Surrogate-model predictions

[surrogate r²SCAN+rVV10] Re(0001)/TaSi2(10−11) (C40 structure) interface (remark: this method has passed no lab check, and failed one on pairs that react): work of separation = 4.16 J/m²
[surrogate r²SCAN+rVV10] monoclinic ZrS3(001) on top of monoclinic LuNbO4(010): work of separation = 0.31 J/m²
[surrogate r²SCAN+rVV10] antiperovskite Ti3InN(111) on top of tetragonal BaNb7O9(001): work of separation = 2.17 J/m²
[surrogate r²SCAN+rVV10] monoclinic Pt3Si(11-1) on top of orthorhombic OsAs2(010) (remark: this method failed a lab check: work of separation): work of separation = 2.47 J/m²